Estimates, from a fitted model

Columns: ML-estimated Debye temperature [kelvin]; ML-estimated formation enthalpy per atom [eV/atom]; ML-estimated volume per atom [Å³]
CaAgF$_{3}$ | 326, -2.93, 14.39
Fe$_{0.5}$Rh$_{1.5}$ | 432, -0.09, 13.44
YCoBiS2O2 | 269, -1.72, 17.57
Ce$_{3}$P$_{4}$Pt$_{3}$ | 266, -1.38, 19.59
BaCo$_{4}$Ge$_{12}$ | 349, -0.21, 17.06
Cu$_{8}$SnS$_{6}$ | 269, -0.31, 16.79
CaY2NiO5 | 447, -3.13, 12.42
Sn2As3Ru3Au | 306, -0.25, 17.52
OCo$_{3}$C | 387, -0.31, 9.48
Fm-3m Mn$_{2}$Pb | 194, 0.10, 18.26
FeAg$_{2}$ | 244, 0.20, 15.83
YbHf$_{6}$TbCdSn$_{6}$ | 246, -0.52, 22.9
InSP | 264, -0.48, 20.9
SnZn3N | 239, 0.05, 15.75
CeGeRu<sub>2</sub>Si | 307, -0.80, 17.73
Te$_{3}$Br$_{7}$ | 120, -0.34, 34.4
CoIrMoSi | 336, -0.41, 13.00
ordered Se$_{2}$Te$_{4}$Re | 141, -0.09, 28.0
MgSe$_{2}$O$_{6}$F$_{2}$ | 298, -1.49, 14.25
ErIr2Ge2 | 256, -0.79, 17.18
Sm$_{4}$Ga$_{6}$Ru$_{7}$ | 273, -0.54, 17.86
KIr$_{2}$ | 205, 0.11, 19.06
TaO$_{1.9}$S$_{0.1}$ | 424, -2.79, 12.08
Eu$_{2}$Zn$_{7}$Sb$_{6}$ | 199, -0.44, 25.3